Surrogate-model predictions

Compound, Space group, Case, Theory, Migration barrier [eV]
YOF (yttrium oxide fluoride), "R-3m, #166", "migration of the La_Y–Vac_Y pair, rhombohedral, triply negative", surrogate r²SCAN, 3.16
InP (indium monophosphide), "F-43m, #216", "diffusion of interstitial Cr, zinc-blende, triply positive", ML-estimated HSE06, 1.47
GaP (gallium monophosphide), "F-43m, #216", "diffusion of interstitial Be, zinc-blende, doubly positive", surrogate HSE06, 0.82
ZnTe (zinc telluride), "F-43m, #216", "diffusion of interstitial Hf, zinc-blende, net charge +4", surrogate r²SCAN, 1.61
ZnS, F-43m, "N migration by the vacancy mechanism, zinc-blende, on S's site, paired with a vacancy of S, charge +1", ML-estimated HSE06, 2.01
SnO2 (tin(IV) oxide), "P4_2/mnm, #136", "migration of the Br_O–Vac_O pair, rutile, singly positive", ML-estimated r²SCAN, 2.95
SiGe, "F-43m, #216", "diffusion of interstitial La, ordered zinc-blende, triply positive", surrogate HSE06, 1.7
GaN, P63mc, "P migration by the interstitial mechanism, wurtzite, charge +1", surrogate HSE06, 1.31
MoS2, P63/mmc, "F migration by the interstitial mechanism, bulk 2H, charge +1", estimated r²SCAN, 1.12
CdTe (cadmium(II) telluride), "F-43m, #216", "diffusion of interstitial Ta, zinc-blende, net charge +5", estimated HSE06, 1.8
ZnSe (zinc monoselenide), "F-43m, #216", "migration of the Si_Zn–Vac_Zn pair, zinc-blende, doubly negative", estimated r²SCAN, 1.77
BeO (beryllium monoxide), "P6_3mc, #186", "diffusion of interstitial Br, wurtzite, singly negative", estimated r²SCAN, 1.81
CaF2 (calcium difluoride), "Fm-3m, #225", "diffusion of interstitial Mo, fluorite-type, net charge +4", surrogate r²SCAN, 2.26
Cu2O (dicopper oxide), "Pn-3m, #224", "diffusion of interstitial Si, cuprite, net charge +4", ML-HSE06, 1.02
SiC (carborundum), "P6_3mc, #186", "diffusion of interstitial As, 4H, singly positive", ML-predicted r²SCAN, 2.28
Ga2O3 (gallia), "C2/m, #12", "migration of the W_Ga–Vac_Ga pair, β-phase, triply negative", surrogate r²SCAN, 2.62